These calculated values have been blurred a little, so none is exact.

As for Sn on Hf's site next to interstitial H in monoclinic HfO2 (P21/c), the (+/−) defect level above the top of the valence band with approximate hybrid DFT (HSE06) comes out at 3.79 eV.
Checked the approximate hybrid DFT (HSE06) E$_{bind}$ (isolated defects minus complex) for Fermi energy at the conduction band edge for a Si–Mg defect pair (Si$_{\mathrm{Al}}$–Mg$_{\mathrm{Al}}$) in α-Al$_2$O$_3$ (remark: some electrons of Mg_Al–Si_Al(-4) may be the host's own; some electrons of Si_Al(-3) may be the host's own) and got -0.43 eV.
For the aluminum dopant replacing silicon at site 4 of atomic plane 3 (coordinated by 4 Si) at the interface between silicon and amorphous Ti$_{0.33}$Si$_{0.67}$, sample 2, we find the approximate HSE06 + spin-orbit coupling electron injection barrier shift to be 0.5 eV.
Applied to migration of the Ge$_{\mathrm{Ti}}$–V$_{\mathrm{Ti}}$ pair in hcp Ti (P6$_3$/mmc, No. 194), approximate DFT (r2SCAN) gives the activation energy for diffusion as about 2.66 eV.
